Estimates, from a fitted model

Columns: ML-estimated Debye temperature [K]; ML-estimated heat of formation [eV/atom]; ML-estimated thermal conductivity [W m⁻¹ K⁻¹]; ML-estimated modulus of rigidity [GPa]; ML-estimated bulk modulus [gigapascals]
LiBiSeO [P4/nmm], 235 -1.19 1.12 28.0 62
Li0.88Nb3O0.6N3.4, 465 -1.37 13.9 123 230
Al3Sc0.95Ti0.05, 605 -0.48 85 70 90
Cu4YbAs, 253 -0.40 19.2 37.8 110
V0.6Mo0.4, 393 -0.11 62 63 210
VZnIn, 332 -0.03 4.26 58 100
Ti5Al4, 509 -0.38 22.8 77 110
ZrDy2Ni2Pd2As4, 291 -1.01 6.8 51 120
Mo5P0.5B2.5, 517 -0.39 23.1 146 290
MnRuSn3, 273 -0.20 6.9 55 110
TiNbPd2 [P63/mmc], 262 -0.44 16.8 50 170
Fe0.68Ni0.32Zr2, 245 -0.24 8.0 27.4 100
Rh6Cr6C, 424 -0.15 5.2 106 240
TaB2Os2, 384 -0.44 19.7 161 360
Ba2NiSO6, 357 -2.39 2.51 40.0 79
CaGe2As2, 303 -0.49 3.30 37.8 59
SnCl4, 135 -1.07 1.25 4.60 8
Ta0.06B2Mo0.94, 763 -0.43 64 193 300
Ni5Pd2, 379 -0.03 112 68 180
BaPd2S2, 232 -1.07 7.5 26.2 66
ZnTa4S8, 277 -1.15 2.16 46.0 100
NbTaZrV [Im-3m], 232 -0.06 16.9 38.5 140
CeGe2Mo2C, 354 -0.47 11.7 83 160
Yb24Si136, 436 -0.20 13.1 54 100